Machine-learning estimates, not calculations

| Formula | Symmetry | System | Functional | Remark | Result |
|---|---|---|---|---|---|
| α-aluminum oxide | #167 | gallium on the aluminum site next to lithium on the aluminum site | surrogate HSE06 | - | E_bind (positive means attraction) for E_F = E_v + E_g/2 0.05 eV |
| wurtzite aluminum nitride | #186 | barium on the aluminum site next to the potassium interstitial | ML-HSE06 | - | E_bind (positive means attraction) for (Ba_Al–K_i) (q = +2) from Ba_Al (q = +1) + K_i (q = +1) 0.12 eV |
| zinc-blende gallium(III) arsenide | #216 | sodium on the gallium site next to tungsten on the gallium site | estimated HSE06 | - | E_bind (positive means attraction) for (Na_Ga–W_Ga) (q = 0) from Na_Ga (q = -2) + W_Ga (q = +2) 1.19 eV |
| wurtzite BeO | P63mc | Hf on Be's site next to a vacancy of Be | surrogate HSE06 | shallow levels aren't counted | (0/-) charge transition level above the VBM 7.8 eV |
| zinc-blende SiGe | - | missing silicon atom next to the cobalt interstitial, an ordered alloy | ML-HSE06 | shallow levels aren't counted | (0/-) charge transition level above the VBM 0.43 eV |
| ZrSiO4 | I41/amd | Y on Zr's site next to interstitial Li | estimated HSE06 | shallow levels aren't counted | (+/0) charge transition level above the VBM 0.02 eV |
| InGaZnO4 (IGZO) | #10 | hafnium on the indium site next to the sodium interstitial, an ordered alloy | estimated HSE06 | - | E_bind (positive means attraction) for n-type limit, E_F = E_c -0.23 eV |
| monoclinic zirconium dioxide | #14 | niobium on the zirconium site next to the sodium interstitial | ML-estimated HSE06 | - | E_bind (positive means attraction) for neutral defects 1.15 eV |